Output of a DFT surrogate for materials that may not exist

ML-r2SCAN meta-GGA run on Sc2NbPt9 [P4/mmm, #123] finished: universal anisotropy index = 0.270
ML-r2SCAN meta-GGA run on LaRh2Sb2 [P4/nmm, #129] finished: universal anisotropy index = 0.38
ML-r²SCAN+rVV10 run on Tl2PbAs2S6 [P-3, #147] finished: universal anisotropy index = 0.85
ML-r²SCAN+rVV10 run on C6H8F2CuN4 [P-1, #2] finished: universal anisotropy index = 3.8